{"compound": "AlSiF6", "space_group": "P-1", "method": "ML-DFT (r2SCAN)", "remark": "without LO-TO splitting", "highest zone-center phonon [cm⁻¹]": 773}
{"compound": "Ba2Bi2O2S3", "space_group": "C2/m", "method": "ML-DFT (r2SCAN)", "remark": "without LO-TO splitting", "highest zone-center phonon [cm⁻¹]": 562}
{"compound": "Si8Ge2Sb3AsAu3", "space_group": "P1", "method": "ML-DFT (r2SCAN)", "remark": "without LO-TO splitting", "highest zone-center phonon [cm⁻¹]": 426}
{"compound": "NiMoO4 (nickel molybdate)", "space_group": "P2/c", "method": "ML-r²SCAN+U", "remark": "without LO-TO splitting", "highest zone-center phonon [cm⁻¹]": 873}
{"compound": "Ba2Li6Ti4Al4Te17", "space_group": "I-4m2", "method": "ML-r²SCAN+rVV10", "remark": "without LO-TO splitting", "highest zone-center phonon [cm⁻¹]": 416}
{"compound": "PdN15", "space_group": "P-1", "method": "ML-r²SCAN+rVV10", "remark": "without LO-TO splitting", "highest zone-center phonon [cm⁻¹]": 2387}
{"compound": "KGaP4O12", "space_group": "C2/m", "method": "ML-DFT (r2SCAN)", "remark": "without LO-TO splitting", "highest zone-center phonon [cm⁻¹]": 1345}
{"compound": "AgAlSnTe4", "space_group": "I-4", "method": "ML-r²SCAN+rVV10", "remark": "without LO-TO splitting", "highest zone-center phonon [cm⁻¹]": 307}
{"compound": "FeWTeO6", "space_group": "P4_2nm", "method": "ML-r²SCAN+U", "remark": "without LO-TO splitting", "highest zone-center phonon [cm⁻¹]": 863}
{"compound": "Cs4Ca2V2PdSe7", "space_group": "P-1", "method": "ML-DFT (r2SCAN)", "remark": "without LO-TO splitting", "highest zone-center phonon [cm⁻¹]": 344}
{"compound": "BaTlTiTaO6", "space_group": "F-43m", "method": "ML-hybrid DFT (HSE06)", "remark": "without LO-TO splitting", "highest zone-center phonon [cm⁻¹]": 809}
{"compound": "Zn2Te3I4", "space_group": "P-3m1", "method": "ML-r²SCAN+rVV10", "remark": "without LO-TO splitting", "highest zone-center phonon [cm⁻¹]": 209}
{"compound": "In2IBr", "space_group": "Amm2", "method": "ML-r²SCAN+rVV10", "remark": "without LO-TO splitting", "highest zone-center phonon [cm⁻¹]": 127}
{"compound": "BaB2Cr3O13", "space_group": "Pnma", "method": "ML-DFT (r2SCAN)", "remark": "without LO-TO splitting", "highest zone-center phonon [cm⁻¹]": 1215}
{"compound": "LaIr2As2", "space_group": "I4/mmm", "method": "ML-DFT (r2SCAN)", "remark": "without LO-TO splitting", "highest zone-center phonon [cm⁻¹]": 248}
{"compound": "benitoite-type BaTiSi3O9", "method": "ML-DFT (r2SCAN)", "remark": "without LO-TO splitting", "highest zone-center phonon [cm⁻¹]": 1130}
{"compound": "CaGa2S4", "space_group": "Fddd", "method": "ML-DFT (r2SCAN)", "remark": "without LO-TO splitting", "highest zone-center phonon [cm⁻¹]": 410}
{"compound": "KTlGeSe3", "space_group": "C2/m", "method": "ML-r²SCAN+rVV10", "remark": "without LO-TO splitting", "highest zone-center phonon [cm⁻¹]": 309}
{"compound": "LiInTi2Te6", "space_group": "Cc", "method": "ML-HSEsol", "remark": "without LO-TO splitting", "highest zone-center phonon [cm⁻¹]": 307}
{"compound": "Ga2GeO5", "space_group": "Pmmn", "method": "ML-r²SCAN+U", "remark": "without LO-TO splitting", "highest zone-center phonon [cm⁻¹]": 923}
{"compound": "RbLi2Pb6F15", "space_group": "I4_1/amd", "method": "ML-DFT (r2SCAN)", "remark": "without LO-TO splitting", "highest zone-center phonon [cm⁻¹]": 464}
{"compound": "KBrF6 (potassium hexafluorobromate)", "space_group": "R-3m", "method": "ML-DFT (r2SCAN)", "remark": "without LO-TO splitting", "highest zone-center phonon [cm⁻¹]": 567}
{"compound": "SrVZnCu3O6", "space_group": "C2", "method": "ML-r²SCAN+U", "remark": "without LO-TO splitting", "highest zone-center phonon [cm⁻¹]": 791}
{"compound": "SrAc2O4", "space_group": "I-42d", "method": "ML-DFT (r2SCAN)", "remark": "without LO-TO splitting", "highest zone-center phonon [cm⁻¹]": 452}